Estimates, from a fitted model

ML-estimated band gap [eV]:
CuO0.85F0.15 1.73
Na0.4K0.6SnP (sodium potassium tin phosphide) 1.05
Al8As2O17 6.56
Er2Se5O13 4.45
Cs1.96Rb0.04LiBiBr6 2.73
InAg(SeO4)2 3.16
FeSc(BO3)2 2.88
Tm0.3Dy0.7LaO3 (thulium dysprosium lanthanum oxide) 5.23